Approximate values from a learned model for possibly hypothetical materials:

ML-r2SCAN+rVV10 run on rhombohedral CdGaSbSe(11-20) surface (#160) finished: ionization energy = 5.20 eV